Calculated results with some random noise added

approximate HSE06 predicts that N on O's site next to Sr on Hf's site in polar orthorhombic HfO2 (remark: the host may rearrange around N_O–Sr_Hf(+3)) has a location of ε(+3/+2) above the valence band edge of 1.55 eV.

approximate HSE06 predicts that the nearest-neighbour configuration of Y on the Al sublattice and an interstitial O atom in α-Al2O3 (remark: Y_Al–O_i(-2) is lower with its parts further apart) has a transition level above valence band (0/-2) of 4.17 eV.